formula; space group; functional; remark; predicted band gap Eg [eV]
NaBaMnAsO₆; F4̄3m, No. 216; ML-HSE06; -; 1.59
B₆H₁₀PtAuBr₄; Pbcm, No. 57; ML-HSE06; -; 2.15
Cd₄ZnS₅; P6₃mc, No. 186; ML-DD-r2SCANH with spin-orbit coupling; -; 2.72
Ba3MgSb2O9; P-3m1; ML-HSE06; -; 2.46
Gd₂HfO₅; P2₁/c, No. 14; ML-HSE06; -; 5.64
Li₂NpPuF₈; I4̄, No. 82; ML-HSE06; -; 2.81
BaSbS₂F; Pnma, No. 62; ML-HSE06+D3; -; 1.96
La2BiNiO6; P21/c; ML-HSE06; -; 0.29
Sn4Sb2Te; P-1; ML-HSE06; -; 0.00
K₃Sn(B₁₂Cl₁₂)Cl₃; R3, No. 146; ML-HSE06; -; 4.20
Ga6Ge3WO18; P1; ML-G0W0 with spin-orbit coupling; -; 4.94
Si₃As₂Se₃; Fd3̄m, No. 227; ML-GW (G0W0@r2SCAN); -; 2.26
Zr3TeSe3S2; P4/mmm; ML-HSE06; -; 0.06
K₂ZnPo₂; Ibam, No. 72; ML-HSE06; -; 2.02
Ho₂TeSe₂; Immm, No. 71; ML-HSE06; 4f levels left out; 2.08
OsNbO5; R32; ML-HSE06+D3; -; 1.44
La₄PtTe₂Se; P2/m, No. 10; ML-HSE06; -; 0.00
C₆H₆S₄O; P2₁/c, No. 14; ML-HSE06; -; 3.26
Na₂ZnSbH; P2₁/m, No. 11; ML-HSE06; -; 1.78
AgLiY₂S₄; P2₁/m, No. 11; ML-HSE06 with spin-orbit coupling; -; 2.33
Sr3Li6Si3Te4Se8; P21; ML-HSE06; -; 2.70
Bi₂Te₂Se; P3̄c1, No. 165; ML-HSE06; -; 0.80
NaMg₁₀MoTe₈Se₄; P3m1, No. 156; ML-HSEsol; -; 1.42
HfCd₈Sn₃Ge₄P₁₆; I4̄, No. 82; ML-evGW0; -; 1.74